Machine-learning estimates, not calculations

Formula; Symmetry; System; Theory; Remark; Result
tin monoxide (SnO); P4/nmm, no. 129; migration of the beryllium interstitial, tetragonal, q = +2; ML-estimated r2SCAN meta-GGA; -; migration barrier 0.73 eV
α-quartz silica; P3_221, no. 154; nearest-neighbor N_{O}–V_{Si} pair; ML-estimated HSE06 hybrid DFT; shallow levels aren't counted; ε(1-/3-) − Ev 5.39 eV
ordered Hf0.5Zr0.5O2; Pc, no. 7; nearest-neighbor P_{Hf}–Ti_{Hf} pair, ordered alloy phase; surrogate HSE06 hybrid DFT; shallow levels aren't counted; ε(2-/4-) − Ev 5.07 eV
IGZO (InGaZnO4); P2/m, no. 10; nearest-neighbor Ba_{In}–F_{O} pair, ordered alloy phase; ML-predicted HSE06 hybrid DFT; -; binding energy Eb (Ba_{In}[1+] + F_{O}[1+] ⇌ (Ba_{In}–F_{O})[2+], > 0 is attractive) 0.2 eV